Q: What does ML-HSE06 with spin–orbit coupling give for the interface of In0.125Al0.375Ga0.5As0.125Sb0.875 with In0.875Al0.125As0.0625P0.9375 grown on InAs(001) (remark: this method failed a lab check)?
A: The conduction-band offset (In0.875Al0.125As0.0625P0.9375 minus In0.125Al0.375Ga0.5As0.125Sb0.875) is -0.55 eV.

Q: What does ML-r²SCAN give for the BeB31ON31(0001) surface (R3m) (from the bulk band edges)?
A: The ionisation energy is 7.12 eV.

Task: estimate the ML-r²SCAN with HSE06 band edges result for β-Ga2O3(100) contacted by Sc3FeC4 (remark: this method failed a lab check).
Answer: electron barrier height 0.02 eV

Task: estimate the ML-r²SCAN+U and HSE06 result for Na3MnO4 (Pmn2_1).
Answer: static dielectric constant κ 5.86

Task: estimate the ML-r²SCAN result for AcZnSbO (P4/nmm).
Answer: mean κ_lat at 300 K with no phonon–isotope scattering (r2SCAN phonon BTE) 3.6 W/m-K

Q: What does ML-r²SCAN+rVV10 with HSE06 band edges give for tetragonal ZnSnP2(100) on orthorhombic SrN6(011)?
A: The valence-band offset (ZnSnP2 minus SrN6) is 2.15 eV.

Task: estimate the ML-r²SCAN result for a dilute Pt solute in Hf (P63/mmc).
Answer: impurity solution energy relative to its pure element -0.97 eV

Q: What does ML-r²SCAN give for Sr4As7 (C222_1)?
A: The shear modulus of elasticity is 23.3 GPa.

Task: estimate the ML-r²SCAN result for CaSe2O6F2 (P-3).
Answer: electronic contribution to the dielectric constant from r2SCAN 2.33

Q: What does ML-r²SCAN give for Rb2Co2PdSe4 (C2/m)?
A: The hole effective mass is 3.02 mₑ.

Q: What does ML-r²SCAN give for Cu4SiNiS7 (P2/m)?
A: The predicted E_gap is 0.00 eV.

Q: What does ML-HSE give for interstitial O in Ta2O5 (P212121) (remark: further charges may be stable)?
A: The trap level E_t − E_v (0/-) is 2.42 eV.

Q: What does ML-r²SCAN give for the point defect Va_{N} (q = 0) in Ba(N3)2 (Fddd) (N-rich limit)?
A: The formation energy E_f is 0.67 eV.

Q: What does ML-r²SCAN+D3 give for amorphous SiSbTeS (atomic ratio Si:Sb:Te:S = 3:34:11:52) (remark: a learned potential made the glass)?
A: The predicted bandgap without tail states is 1.59 eV.

Q: What does ML-r²SCAN give for amorphous Al–Sc–Hf–O–N (26.5 at.% Al, 10.1 at.% Sc, 7.5 at.% Hf, 28 at.% O and 28 at.% N) (remark: a learned potential made the glass)?
A: The static relative permittivity ε_r is 14.9.

Task: estimate the ML-HSE06 with spin–orbit coupling result for the interface of ZnS0.625Te0.375 with Hg0.0625Mg0.9375S grown on InP(001) (remark: this method failed a lab check).
Answer: conduction-band offset (Hg0.0625Mg0.9375S minus ZnS0.625Te0.375) 0.08 eV

Q: What does ML-r²SCAN with hybrid band edges give for the a-Ti0.9Tb0.1O1.95/monolayer MoS2 interface (remark: a learned potential made the glass; this method failed a lab check; 4f levels left out)?
A: The conduction-band offset (Ti0.9Tb0.1O1.95 minus MoS2) is 0.62 eV.

Task: estimate the ML-r²SCAN+rVV10 with HSE06 band edges result for the hexagonal WC(10-10)/tetragonal MgSiAs2(100) interface (remark: this method failed a lab check).
Answer: electron barrier height 0.95 eV

Q: What does ML-GGA-PBEsol give for Ca5In2Ge (I4/mcm)?
A: The bulk resistivity at room temperature is 82 micro-ohm cm.

Q: What does ML-r²SCAN with HSE06 band edges give for Nb on Ta's site in K2TaNbO6 (R3) (remark: further charges may be stable)?
A: The trap level E_t − E_v (0/-) is 4.41 eV.

Q: What does ML-HSE06 with spin–orbit coupling give for the interface of Ge with Al0.4375Ga0.5625As grown on GaAs(001) (remark: this method failed a lab check)?
A: The conduction-band offset (Al0.4375Ga0.5625As minus Ge) is 0.29 eV.

Q: What does ML-r²SCAN give for Li2BaGe (Cmmm)?
A: The shear modulus of elasticity is 16.3 GPa.

Task: estimate the ML-r²SCAN result for Zn2Ta3O5N3 (Cmc21).
Answer: electronic contribution to the dielectric constant from r2SCAN 5.90

Task: estimate the ML-r²SCAN result for CaScIn2 (P4/mmm).
Answer: free-carrier plasma frequency 4.36 eV

Task: estimate the ML-r²SCAN+rVV10 result for the cubic Cs2TeCl6(111)/tetragonal AuI(001) interface (remark: this method failed a lab check).
Answer: work of separation 0.20 J/m²

Q: What does ML-r²SCAN give for IrW on top of a-Al2O3 (remark: a learned potential made the glass)?
A: The unrelaxed W_sep is 2.32 J/m².

Q: What does ML-r²SCAN give for the ScCu3(111) surface (Pm-3m)?
A: The surface energy per unit area is 1.37 J/m².

Task: estimate the ML-r²SCAN result for Sc4GeAsS2 (P4/mmm).
Answer: bulk resistivity at room temperature 20.6 micro-ohm cm

Task: estimate the ML-r²SCAN+rVV10 result for CsSc2Cl7 (P2_1/m).
Answer: hole effective mass 4.8 mₑ

Task: estimate the ML-r²SCAN+rVV10 result for Cu(001) in contact with aluminium diboride-type YB2(10−11) (remark: this method failed a lab check).
Answer: work of separation 2.83 J/m²

Q: What does ML-r²SCAN+rVV10 give for amorphous Hf–Nb–Pb–O (25.8 at.% Hf, 5.3 at.% Nb, 2 at.% Pb and 66.9 at.% O) (remark: a learned potential made the glass)?
A: The material density is 8.57 g/cm^3.

Q: What does ML-r²SCAN give for La4Ga12Al (Im-3m)?
A: The shear modulus of elasticity is 36.7 GPa.